Wherever a method is named below, the value is a machine-learned estimate of what it would give, not a calculation or measurement. Some random noise has been added.

Going by ML-HSE06, the pair binding strength (energy by which the neutral pair lies below its separate neutral constituents) for a pair of adjacent defects in HfO2 (Pca21) comprising the Zr_i defect and a single Cu atom replacing Hf should be about 10.08 eV.
Modelling a substitutional vanadium atom directly beside the vanadium-on-Ge substitution in Ge with ML-HSE06, one finds that the binding energy (energy released when two neutral defects form a neutral pair) is about 1.5 eV.
Within ML-r2SCAN, the segregation energy for the Pt2Ge (Fe2P type)/Ge(111) interface with Te occupying one Ge site (remark: an idealized interface) comes to -1.8 eV.
The ML-HSE06 value of the defect-defect binding energy for interstitial Mn adjacent to substitutional P on the O site in monoclinic HfO2 (remark: all defects neutral) is 3.6 eV.
The predicted binding energy (neutral pair relative to its separate neutral parts, positive if bound) for one N atom in an interstitial position paired with an interstitial Li atom at nearest-neighbour distance in SrTiO3, using ML-HSE06, is 3.10 eV.
Going by ML-r2SCAN, the film-substrate work of separation (including relaxation, with the impurity remaining on the surface where it is more stable) for the Cr(110)/LaScO3(100) (orthorhombic perovskite structure) interface with O at 0.12 monolayer coverage (remark: not checked against measurements) should be 1.7 J/m2.
We consider TiAl(101) on delafossite-type PtCoO2(01-12) with 8.7 Si atoms per square nanometre between them (remark: this method has passed no lab check, and failed one on pairs that react), for which the ML-r2SCAN+rVV10 relaxed work of separation (impurity left on the energetically preferred surface) is 2.66 J/m².
With the ML-r2SCAN functional, the work of separation after relaxation for a film of Pd(001) on rutile-type SnO2(101) with 3.7e14 atoms/cm² of C at the interface (remark: not checked against measurements) works out to 1.03 J/m².
